Estimated by a model fitted to DFT

{"formula": "SiC", "sg": "P63mc", "case": "Sn migration by the interstitial mechanism, 4H, charge +1", "xc": "ML-HSE06", "activation energy for migration [eV]": 3.12}